Estimates, from a fitted model

# ML-estimated band gap [eV]; ML-estimated Debye θ [K]; ML-estimated thermal conductivity [W/(cm K)]; ML-estimated shear modulus [gigapascals]
Na2ZrF2(SeO3)2: 4.73 320 0.0129 23.3
K3Ga3Ge6.97Si0.03S20: 3.23 253 0.0115 15.4
Sc₄₂C₄₀ (space group No. 2): 0.83 698 0.148 94
Rb₂CdSi₂Se₆: 2.64 166 0.0062 10.7
Hg₃Te₀.₈AsSe₃.₂Br: 1.97 134 0.00333 12.5
AgZr₂(SbO₄)₃ (space group No. 167): 3.66 432 0.0386 62
Al₀.₉₄Na₀.₉Se₂Sn₀.₀₆: 3.14 213 0.0118 12.8
Sr₂In₀.₆Fe₀.₄SbO₆ (space group No. 14): 2.89 449 0.0251 65
PNa(IO₄)₂: 4.17 273 0.0110 19.3
EuCu₂MnSe₄: 1.04 200 0.0120 20.4
RbAg₅Te₃: 0.61 136 0.00193 11.2
AgInGe2Se6: 1.68 189 0.0068 16.0
Be₅H₆O₅N₂: 6.18 674 0.075 39.3
AgAlSiS4: 3.63 292 0.0089 21.2
EuFeP₂O₈: 2.31 459 0.0385 49.7
MoS₀.₂₂Se₁.₇₈: 1.56 263 0.200 35.0
rubidium hydrogen sulfide (RbHS) (space group No. 11): 4.45 171 0.0154 6.9
K₈Yb₄Lu₃Ag₃F₃₂: 4.58 288 0.0149 24.5
Mn₄Sn₂O₉F₂: 2.04 474 0.0409 68
Cs₀.₃K₀.₇N₃: 5.27 251 0.0159 10.9
I4Ag2WO14: 3.26 212 0.0068 16.8
Sr₂Si₃PbO₁₀: 3.95 445 0.0191 48.5
Br₆Pb₄S: 2.76 123 0.00378 9.8
Sr₃Fe₀.₀₈Al₀.₉₂HO₄: 3.07 410 0.0202 48.4